A fitted model's guesses for known or invented materials.

At the ML-r2SCAN level, Tl8S (105) (I4/mmm) shows a workfunction of 3.54 eV.